Formula  Symmetry  Functional  Valence spin splitting [meV]
Sr2Al5O9Br  Pnn2, orthorhombic  ML-r2SCAN + spin-orbit coupling  0.04
Cs4ZnSi3  I41/acd, tetragonal  ML-r2SCAN + spin-orbit coupling  0.00
Rb6MnO4  P63mc  ML-r2SCAN + spin-orbit coupling  0.03
RaTe2  C2/c  ML-r2SCAN + spin-orbit coupling  0.00
Cs2BeGeTe4  C2/c, monoclinic  ML-r2SCAN + spin-orbit coupling  0.00
CsAgThTe3  Cmcm, orthorhombic  ML-r2SCAN + spin-orbit coupling  0.00
Na2VAsN4  I-4  ML-r2SCAN + spin-orbit coupling  0.03
Zn2Zr3O8  C2/m, monoclinic  ML-r2SCAN + spin-orbit coupling  0.00
GaSb3S6  P21/m, monoclinic  ML-r2SCAN + spin-orbit coupling  0.00
CsK3Ca4Br12  Im-3, cubic  ML-r2SCAN + spin-orbit coupling  0.00
K3MoO3N  Pmn21, orthorhombic  ML-r2SCAN + spin-orbit coupling  0.01
Sb2S3  C2/m, monoclinic  ML-r2SCAN + spin-orbit coupling  0.00
CsLiZnTe5Pt3  P-1, triclinic  ML-r2SCAN + spin-orbit coupling  0.00
LiAgTm2Se4  P21, monoclinic  ML-r2SCAN + spin-orbit coupling  0.07
K2Sn(C2O4)2  Pnma  ML-r2SCAN + spin-orbit coupling  0.00
CaMg5Sb4  P-3m1  ML-r2SCAN + spin-orbit coupling  0.00
InAl(BO3)2  R-3, rhombohedral  ML-r2SCAN + spin-orbit coupling  0.00
RhAsP  P21/c, monoclinic  ML-r2SCAN + spin-orbit coupling  0.00
CaPd(BO3)2  R-3, rhombohedral  ML-r2SCAN + spin-orbit coupling  0.00
Nb4Si8C6O17  C2221, orthorhombic  ML-r2SCAN + spin-orbit coupling  0.02
AsSSe  C2/m  ML-r2SCAN + spin-orbit coupling  0.00
NaMgAl2InCl10  P-1, triclinic  ML-r2SCAN + spin-orbit coupling  0.00
YNbO4  I41/a, tetragonal  ML-r2SCAN + spin-orbit coupling  0.00
Sr4AlIn3Ag4Te9S3  P21/m, monoclinic  ML-r2SCAN + spin-orbit coupling  0.00
NaAgCdS2  P3m1, trigonal  ML-r2SCAN + spin-orbit coupling  0.00
Li2O(VO4)  C2/c  ML-r2SCAN + spin-orbit coupling  0.00
Li4Sc3PuS8  R-3m, rhombohedral  ML-r2SCAN + spin-orbit coupling  0.00
CsSbO3  R-3, rhombohedral  ML-r2SCAN + spin-orbit coupling  0.00
C6H8N10O10  P-1, triclinic  ML-r2SCAN + spin-orbit coupling  0.00
C11H15KN2O5  C2, monoclinic  ML-r2SCAN + spin-orbit coupling  0.01
C4H4P6S4Zn  P212121, orthorhombic  ML-r2SCAN + spin-orbit coupling  0.08
AgLuP2O7  C2, monoclinic  ML-r2SCAN + spin-orbit coupling  6.41